Mg2LiGeO3N in Pmn21; ML-hybrid DFT (HSE06); estimated energy gap: 4.35 eV
cobalt hafnium tin oxide (Co2HfSnO6) in I4122, (100) surface, from the bulk band edges; ML-r²SCAN+U; ionization energy: 5.88 eV
strontium calcium magnesium fluoride (SrCaMgF6) in P-31c; ML-DFT (r2SCAN); CBM effective mass: 0.56 mₑ
glassy SiO2-Ta2O5 (molar ratio 72.6:27.4); ML-r²SCAN+rVV10 (remark: a learned potential made the glass); material density: 4.54 g/cm3
Co(0001) on a Pb-terminated PbTiO3(100) (tetragonal perovskite type) substrate; ML-r²SCAN+rVV10 (remark: this method failed a lab check); separation work: 1.02 J/m2
glassy Te77Si18Ga5; an ML model of a learned potential; mass density ρm: 4.86 g/cm3
1L-GaTe contacted by Pb(111); ML-r²SCAN+rVV10 with HSE06 band edges (remark: this method failed a lab check); n-type SBH: 0.44 eV
Sr2Cu6P5 in I4/mmm, (107) surface; ML-DFT (r2SCAN); surface energy γ: 0.67 J/m2
glassy Al0.78Hf0.22O1.25N0.24; ML-r²SCAN+rVV10 (remark: a learned potential made the glass); ΔE_form: -3.00 eV/atom
BL MnOsS4; ML-r²SCAN+rVV10 (remark: this method failed a lab check); work of adhesion (Wad): 0.372 J/m2
glassy Ta2O5-Bi2O3-P2O5-ZnO (molar ratio 50.5:33:10.7:5.8); ML-DFT (r2SCAN) (remark: a learned potential made the glass); εs: 20.6
W(110) on a BaO-terminated BaZrO3(001) (cubic perovskite type) substrate; ML-r²SCAN+rVV10 with HSE06 band edges; n-type SBH: 0.88 eV